TaNiZn (Pmma) | ML-r²SCAN | resistivity × MFP along the best axis: 6.5 ×10⁻¹⁶ Ω m²
In2TeS4 (I4/m) | ML-r²SCAN and r²SCAN+rVV10 | ionic permittivity: 10
CaLu2MgO5 (Immm) | ML-r²SCAN | elastic stiffness C12: 54 GPa
ScCo2SiP (I4mm) | ML-r²SCAN | elastic stiffness C12: 96 GPa